Throughout this document, values are a machine-learned model's estimates of what the named functional would produce, not calculations or measurements. Some random noise has been added.

The ML-predicted r2SCAN number for the work of separation after relaxation of the Au(111)/CuAl2-type Ta2Si(112) junction incorporating 6.9 B atoms per square nanometre (remark: not checked against measurements) is about 2.3 J/m2.
[ML-predicted HSE06] The defect-pair binding energy for an interstitial Ta atom and P on the Te sublattice in adjacent positions in the zinc-blende ZnTe lattice (remark: all defects neutral) is 2.0 eV.
Within ML-predicted HSE06, the association energy (energy released on pairing, with all species neutral) for interstitial Cr with interstitial Cu as its nearest neighbour in SiGe, ordered as zinc blende (the real alloy is random) comes to about 0.60 eV.
As for the 1NN complex of the Al interstitial with substitutional Br in diamond, the neutral complex binding energy with ML-predicted HSE06 comes out at 0.4 eV.
The value we adopt for the ML-predicted HSE06 binding energy (energy released when two neutral defects form a neutral pair) of C at a site normally held by Ge paired with a single Ag atom replacing Ge at nearest-neighbour distance in SiGe (F-43m) is about -0.05 eV.
We report the ML-predicted HSE06 neutral binding energy (referenced to the two isolated neutral defects, positive if pairing is favoured) for Hf at an interstitial site directly beside the As_Ge substitutional defect in SiGe (F-43m) as 0.61 eV.
We consider Ga occupying one Si site at the YPt2/Si(110) interface (remark: an idealized interface), for which the ML-predicted r2SCAN interfacial segregation energy is -1.07 eV.
With ML-predicted r2SCAN, the segregation energy per atom (most stable interface position minus a position inside the semiconductor) for CoSi2 on Si(110) with substitutional Bi at the interface (remark: an idealized interface) is -1.4 eV.
Entry for the TiN(001)/LaAlO3(11-20) (rhombohedral perovskite structure) interface after the addition of O impurities at 4.9e14 cm⁻² (remark: not checked against measurements): ML-predicted r2SCAN relaxed separation energy per unit area = about 2.2 J/m².
As for one Mo atom in an interstitial position where amorphous Nb0.9Ti0.1O2.45 meets SiGe(001) (remark: an idealized interface; a learned potential made the glass), the solute segregation energy (energy with the dopant at its preferred interface site less that with it in the semiconductor) with ML-predicted r2SCAN comes out at -0.69 eV.
For a layer of Ag(001) on a substrate of rock salt-type TiN(110) with N at a dose of 1.1e15 cm^-2 sandwiched between them (remark: this method has passed no lab check, and failed one on pairs that react), the separation energy per unit area (after relaxation, impurity kept on the side that minimizes the energy) expected from ML-predicted r2SCAN+rVV10 is 1.6 J/m².
In this work, the attachment energy (one extra neutral interstitial joining a neutral cluster, positive if bound) for the complex formed when the Li_i defect joins a vacancy decorated with one Be on adjacent substitutional sites in Si (Fd-3m) at the ML-predicted HSE06 level is 1.4 eV.
The ML-predicted HSE06 prediction for the interstitial trapping energy (energy before capture minus energy after, neutral charge states throughout) of silicon containing the W_i defect attached to a vacancy whose nearest neighbours include four Te is -0.4 eV.
According to ML-predicted HSE06, the neutral-state binding energy for the H-on-Se substitution and one Cu atom in an interstitial position in adjacent positions in the zinc-blende ZnSe lattice equals 1.42 eV.
Checked the ML-predicted r2SCAN bulk-to-interface transfer energy (dopant energy at the best interface site minus that in the semiconductor) for interstitial C located at the SiGe(110)/Tl (hcp) boundary (remark: an idealized interface) and got -1.1 eV.
In this work, the pair stabilization energy (energy saved by combining two neutral defects into a neutral complex) for the nearest-neighbour configuration of Zn at a site normally held by Ge and Zr on the Ge sublattice in Ge at the ML-predicted HSE06 level is about 0.93 eV.
Result for the Ag(111)/RuO2(110) (rutile structure) junction incorporating Si impurities at 4.3e14 cm⁻² (remark: not checked against measurements), ML-predicted r2SCAN level, relaxed adhesion energy (work per area to split the interface, minimized over which surface keeps the impurity): about 0.84 J/m2.
